compound	functional	result
Fm-3m ZrO2(110) on Pbcn CaNb2O6(010)	ML-r²SCAN+rVV10 with HSE06 band edges	VBO (ZrO2 − CaNb2O6) 0.73 eV
Mg2SiO4(100) [Pnma]/Bi2Se3(0001) [R-3m]	ML-r²SCAN+rVV10 with HSE06 band edges	VBO (Mg2SiO4 − Bi2Se3) -0.90 eV
Pnma MoO3(100) on P-43m Cu3NbSe4(100)	ML-r²SCAN+rVV10 with HSE06 band edges	VBO (MoO3 − Cu3NbSe4) -2.39 eV
TiO2(110) [P42/mnm]/Ba2TiO4(10-1) [P21/c]	ML-r²SCAN+rVV10 with HSE06 band edges	VBO (TiO2 − Ba2TiO4) 0.07 eV